Estimates for ideal, clean interfaces

BaNbO3(111)/AuZn(111) junction
functional: estimated r2SCAN+rVV10
W_sep: 2.25 J/m2

Mg(10-11)/VP(10-10) junction
functional: estimated r2SCAN+rVV10
W_sep: 1.96 J/m2

Mo(100)/Rh(111) junction
functional: estimated r2SCAN+rVV10
W_sep: 5.29 J/m2

Ni3Sn4(001)/Zn2SnO4(101) [spinel (111)] junction
functional: estimated r2SCAN+rVV10
remark: this method failed a lab check: work of separation
W_sep: 1.26 J/m2